## CdCo3S4 (space group P-43m), (210) surface
ML-r²SCAN+rVV10 results
ionization potential (IP): 5.51 eV

## BaMn2Ti2O7 (space group Imm2), (130) surface
ML-r2SCAN results
ionization potential (IP): 3.78 eV

## Ag3CuTeO (space group I2_13), (110) face
ML-r²SCAN+rVV10 results
ionization potential (IP): 5.00 eV

## Mg8Cd2SeS9 (space group P3m1), (11-20) surface
ML-r²SCAN+rVV10 results
ionization potential (IP): 5.95 eV